Estimates for ideal, clean interfaces

{"compound": "P6/mmm ZrB2(0001) on I4/mcm Ni2B(211)", "method": "ML-estimated r²SCAN+rVV10", "ideal work of separation [J/m2]": 5.1}
{"compound": "film of TaS2(0001) on CaAg(001)", "method": "ML-estimated r²SCAN+rVV10", "ideal work of separation [J/m2]": 2.1}